Machine-learning estimates, not calculations

At the ML-predicted HSE06 level, the Ga_Al–V_Al complex, q = -3 in zinc-blende AlAs shows a rate-limiting migration barrier of 1.96 eV.